ordered Sr0.5Ba0.5F2 [P4/mmm], for T = 300 K by ML-r2SCAN => tunnelling contribution as a percentage of thermal conductivity 4.8
Ru7Co [Im-3m] by ML-r2SCAN => maximum atomic magnetic moment μ_max 1.91 Bohr magnetons
Ra2SbCl [R-3m] by ML-r2SCAN+rVV10 shifted to the HSE06 gap => n_⊥c (λ = 589 nm) 2.94
MgWPt6 [P4/mmm] by ML-r2SCAN => imaginary part of the interband dielectric function at 5 eV 6.87
K2CuVSe2S2 [C2/c] by ML-r2SCAN => averaged LO-phonon energy E_LO 17.6 meV
Ta2Pd3Ag2 [C2/m] by ML-r2SCAN => elastic modulus c44 85.9 GPa
Sc3V6Fe2Mo [I4/mmm] by ML-r2SCAN => reflectivity for light of wavelength 550 nm 56.0 %
SrZrNi2In4 [Amm2] by ML-r2SCAN => C_abs/V of a small sphere in water (700–1350 nm) 5.29 μm²/μm³
NaHoS2 [R-3m] by ML-HSE06 => refractive index 2.16
Y4AgInO [Cmcm] by ML-r2SCAN => elastic modulus c11 131 GPa
RbBeH3 [R-3m] by ML-r2SCAN shifted to the HSE06 gap => η_max of an ideal 0.5 μm thick solar cell (direct transitions only) 0.0 %
La2RuCu3Ge4 [P-4m2] by ML-r2SCAN => Fermi-level density of states g(E_F) in the presence of SOC 0.457 per eV per atom
BaZrAuTe3 [Cmcm] by ML-r2SCAN+rVV10 => imaginary part of the interband dielectric function at 1.25 eV 5.46
(111) YPt5Al surface [P4/mmm] by ML-r2SCAN => direction-averaged surface stress (tensile positive) 2.09 N/m
Fr2SnY2O6 [P-3m1], for T = 300 K by ML-r2SCAN => lattice component of thermal diffusivity 2.63 mm²/s
BaMg2Ga4 [Immm] by ML-r2SCAN => reflectivity for light of wavelength 450 nm 53.8 %
Bi3MgGa3 [C2/m] by ML-r2SCAN => imaginary part of the interband dielectric function at 1 eV 40.1
AsZn5Ga [P4/mmm] by ML-r2SCAN => mean imaginary dielectric constant ε₂ due to interband transitions at wavelengths of 800 to 2500 nm 51.9
PbSe (100) [Fm-3m]/Si (110) [Fd-3m] heterojunction, fit 3 by ML-r2SCAN+rVV10 with HSE06 band edges => CBO (film relative to the substrate) -0.67 eV
Ga16Ni24W5 [P4/m] by ML-r2SCAN => cohesive energy with SOC 4.49 eV per atom
BaOs7 [Cmmm] by ML-r2SCAN => cohesive energy 7.09 eV per atom
Li4Cd2BiVS8 [P2] by ML-r2SCAN => total magnetic moment per atom 0.000 μB/atom
KNaTe [Pnma], Sb on Te's site, in the growth that favours it most by ML-r2SCAN+rVV10 with HSE06 band edges (remark: further charges may be stable) => formation energy (charge -1, Fermi level at VBM) 2.19 eV
a-B53C35Ta12 (mass density 2.243 g cm⁻³) by ML-r2SCAN+rVV10 (remark: a learned potential made the glass; the potential biases the coordination) => mean coordination number (MCN) 4.3